## Mg₃WN₄ (space group P4̄3m, #215), temperature: 300
ML-r²SCAN results
lattice contribution to the thermal conductivity at 300 K (directional average, single isotope per element, r2SCAN + BTE): 57 W m⁻¹ K⁻¹

## Ni3TeO6-type Mn₂FeWO₆, 300 K
ML-r²SCAN results
lattice thermal conductivity κ_pure of isotopically pure material: 3.7 W m⁻¹ K⁻¹

## niobium tetraiodide (space group P1̄, #2), 300 K
ML-r²SCAN+rVV10 results
lattice thermal conductivity κ_pure of isotopically pure material: 1.06 W m⁻¹ K⁻¹

## BeSiO₃ (space group C2/m, #12), 300 K
ML-r²SCAN results
lattice thermal conductivity κ_pure of isotopically pure material: 48 W m⁻¹ K⁻¹

## Ge₂CaFeO₆ (space group Fm3̄m, #225), 300 K
ML-r²SCAN+U results
lattice thermal conductivity κ_pure of isotopically pure material: 8.8 W m⁻¹ K⁻¹

## Cd2Ga5Si3As8P (space group R-3m), temperature: 300
ML-r²SCAN+rVV10 results
lattice contribution to the thermal conductivity at 300 K (directional average, single isotope per element, r2SCAN + BTE): 8.4 W m⁻¹ K⁻¹

## CeTh₃O₈ (space group Pm, #6), 300 K
ML-r²SCAN results
lattice thermal conductivity κ_pure of isotopically pure material: 6.7 W m⁻¹ K⁻¹

## Cu₂MnSiS₄ (space group Pc, #7)
ML-r²SCAN results
lattice contribution to the thermal conductivity at 300 K (directional average, single isotope per element, r2SCAN + BTE): 3.9 W m⁻¹ K⁻¹

## rubidium magnesium phosphate (space group P3m1, #156), 300 K
ML-r²SCAN results
lattice thermal conductivity κ_pure of isotopically pure material: 1.41 W m⁻¹ K⁻¹

## Cr₂Cd₆Hg₆Te₃S₁₁ (space group C2, #5), temperature: 300
ML-r²SCAN+rVV10 results
lattice contribution to the thermal conductivity at 300 K (directional average, single isotope per element, r2SCAN + BTE): 0.48 W m⁻¹ K⁻¹

## Zn2CdHgS2O2 (space group P-4m2), at 300 K
ML-r²SCAN+rVV10 results
lattice thermal conductivity κ_pure of isotopically pure material: 2.25 W m⁻¹ K⁻¹

## beta-Zr₂N₂S, 300 K
ML-r²SCAN results
lattice thermal conductivity κ_pure of isotopically pure material: 20.8 W m⁻¹ K⁻¹

## Li₂GaAlTe₄ (space group I4̄2m, #121), 300 K
ML-r²SCAN+rVV10 results
lattice thermal conductivity κ_pure of isotopically pure material: 7.6 W m⁻¹ K⁻¹

## ZnSiSbP (space group Cc, #9), 300 K
ML-r²SCAN+rVV10 results
lattice thermal conductivity κ_pure of isotopically pure material: 20.1 W m⁻¹ K⁻¹

## CsSc₅Hf₂S₁₂ (space group C2/m, #12)
ML-r²SCAN+rVV10 results
lattice contribution to the thermal conductivity at 300 K (directional average, single isotope per element, r2SCAN + BTE): 2.67 W m⁻¹ K⁻¹

## NaTaO3 (space group R3c), at 300 K
ML-r²SCAN results
lattice thermal conductivity κ_pure of isotopically pure material: 5.1 W m⁻¹ K⁻¹

## MgCd₃O₄ (space group Cm, #8)
ML-r²SCAN results
lattice contribution to the thermal conductivity at 300 K (directional average, single isotope per element, r2SCAN + BTE): 9.2 W m⁻¹ K⁻¹

## C8H10N4O4S (space group P-1), at 300 K
ML-r²SCAN results
lattice thermal conductivity κ_pure of isotopically pure material: 1.59 W m⁻¹ K⁻¹

## Ca₂FeNbO₆ (space group P2₁/c, #14), 300 K
ML-r²SCAN results
lattice thermal conductivity κ_pure of isotopically pure material: 4.9 W m⁻¹ K⁻¹

## ZnGaSnAs3 (space group P2221), at 300 K
ML-r²SCAN+rVV10 results
lattice thermal conductivity κ_pure of isotopically pure material: 17.8 W m⁻¹ K⁻¹

## Sr₂ZrGeO₆ (space group R3̄, #148), 300 K
ML-r²SCAN results
lattice thermal conductivity κ_pure of isotopically pure material: 3.4 W m⁻¹ K⁻¹

## BiSbSe₃ (space group R3m, #160), 300 K
ML-r²SCAN+rVV10 results
lattice thermal conductivity κ_pure of isotopically pure material: 1.42 W m⁻¹ K⁻¹

## GdZrO₄ (space group P2₁/c, #14)
ML-r²SCAN results
lattice contribution to the thermal conductivity at 300 K (directional average, single isotope per element, r2SCAN + BTE): 3.7 W m⁻¹ K⁻¹

## SrSi3O6 (space group P312), temperature: 300
ML-r²SCAN results
lattice contribution to the thermal conductivity at 300 K (directional average, single isotope per element, r2SCAN + BTE): 9.6 W m⁻¹ K⁻¹

## GaAsO₃ (space group R3̄, #148), 300 K
ML-r²SCAN+rVV10 results
lattice thermal conductivity κ_pure of isotopically pure material: 19.4 W m⁻¹ K⁻¹

## Mg2BSbN4 (space group Pmn21)
ML-r²SCAN results
lattice contribution to the thermal conductivity at 300 K (directional average, single isotope per element, r2SCAN + BTE): 33 W m⁻¹ K⁻¹

## Cs₂₈HgMg₇As₁₄ (space group R3̄, #148), temperature: 300
ML-r²SCAN results
lattice contribution to the thermal conductivity at 300 K (directional average, single isotope per element, r2SCAN + BTE): 0.261 W m⁻¹ K⁻¹

## alpha-lanthanum metaborate, 300 K
ML-r²SCAN results
lattice thermal conductivity κ_pure of isotopically pure material: 5.8 W m⁻¹ K⁻¹

## CaYCuS3 (space group Cmcm)
ML-r²SCAN+rVV10 results
lattice contribution to the thermal conductivity at 300 K (directional average, single isotope per element, r2SCAN + BTE): 2.45 W m⁻¹ K⁻¹

## BaB₂Se₆ (space group C2/m, #12)
ML-r²SCAN results
lattice contribution to the thermal conductivity at 300 K (directional average, single isotope per element, r2SCAN + BTE): 0.70 W m⁻¹ K⁻¹

## CaP₂ (space group P2₁/c, #14)
ML-r²SCAN+rVV10 results
lattice contribution to the thermal conductivity at 300 K (directional average, single isotope per element, r2SCAN + BTE): 2.30 W m⁻¹ K⁻¹

## La₂Y₃SiBiO₇ (space group P1̄, #2), 300 K
ML-r²SCAN results
lattice thermal conductivity κ_pure of isotopically pure material: 2.97 W m⁻¹ K⁻¹